## Hf2Zr4N6O3 [P-4m2], (110) surface
ML-r²SCAN results
E_vac − E_VBM: 4.7 eV

## TlGeCl₃ [R3m], (112̄0) surface plane
ML-r2SCAN+rVV10 results
E_vac − E_VBM: 5.9 eV